These calculated values have been blurred a little, so none is exact.

The approximate hybrid DFT (HSE06) functional places the migration barrier (in all three dimensions) for Al migration by the interstitial mechanism in Y2O3 (Ia-3, bixbyite, charge +3) at about 1.53 eV.
In approximate DFT (r2SCAN), the segregation energy (from the interior of In0.5Ga0.5P) associated with Te in place of As or P at the interface of In0.5Ga0.5P on GaAs(001) (0.78×10¹⁴ per cm²) is about 0.0 eV.
Turning to Zr-site Ca complexed with Zr-site Ge in monoclinic zirconium dioxide (P2_1/c), the approximate PBE0 binding energy (positive if they attract) (Ca_Zr(-2) + Ge_Zr(0) → Ca_Zr–Ge_Zr(-2)) amounts to about 1.14 eV.
Approximate DFT (r2SCAN) puts the unrelaxed work of separation for crystalline TiN on amorphous HfSiO4 with 4.5 O/nm² between them (remark: a learned potential made the glass) at about 3.13 J/m².
Estimated migration barrier (in all three dimensions) for interstitial Mn diffusion in aluminum arsenide (2+ charge state, unpaired electrons: 5) (approximate hybrid DFT (HSE06)): 0.93 eV.
The approximate DFT (r2SCAN) number for the top of the highest hop in which the guest moves of vacancy-mediated vanadium diffusion on the W sublattice in tungsten is about 1.43 eV.
Property: metastable transition level below conduction band (+2/+1); system: Ge-site Si complexed with the O vacancy in rutile germania (P4_2/mnm); approximate hybrid DFT (HSE06) value: 1.08 eV.
For Te in the Pd matrix (T = 700 K), we find the approximate DFT (r2SCAN) free energy of segregation to grain boundaries to be -0.81 eV.
Turning to silicon contacted by amorphous Ti0.50Si0.50 (sample 20) with Al in place of Si at site 2 of plane 5 (4 neighboring Si atoms), the approximate HSE06+SOC shift of the electron barrier amounts to about 1.0 eV.
Within approximate r2SCAN+rVV10 with HSE06 band edges, the conduction offset (film less substrate) for a rhombohedral RbTmS2(0001)/cubic BN(110) stack (remark: 4f levels left out) comes to 1.4 eV.
The predicted transition level below conduction band (+2/0) for N on O's site next to interstitial Ga in β-Ga2O3 (C2/m), using approximate hybrid DFT (HSE06), is about 0.3 eV.
[approximate DFT (r2SCAN)] The valence band offset (Ge less Si) for the junction formed by a layer of Ge on (110)-oriented Si is 0.69 eV.
The approximate r2SCAN+rVV10 value of the work of separation for Pt(111) deposited on TiSi-terminated Ti5Si3(0001) (remark: this method failed its lab check) is 4.40 J/m².
